Estimates, from a fitted model

In ErTaC, ML-estimated average volume per atom is 16.50 Å³.
The ML-estimated atomic volume of Tl₇Cu₆P₃C₂O₁₈ equals 16.46 Å³.
In contrast, K₂CsMoF₆ has an ML-estimated volume per atom of 18.76 Å³.
BaBiSe₂.₉O₀.₁ (room temperature) — ML-estimated volume per atom: 31 Å³
CaCd₃ datasheet
ML-estimated volume per atom (typ.): 22.9 Å³/atom
Among its properties, K₂.₂₅Rb₀.₇₅YB₂O₆ has an ML-estimated average atomic volume of 14.9 Å³.
The ML-estimated atomic volume of Na₂S₂PbO₇ is roughly 13.05 Å³.
OK so CsNa₃Ga₂Te₅ has an ML-estimated volume per atom of 35.5 Å³.
The reference value for the ML-estimated volume per atom of Nd₇In₂Br₁₂N is 30.9 Å³.
Update: ErAlO3 ML-estimated average atomic volume is 10.1 Å³.
Pr₃TiSe₂N₃ shows an ML-estimated atomic volume of around 19.5 Å^3.
The ML-estimated volume per atom of La₅In₃ (room temperature) is 33.5 Å³/atom.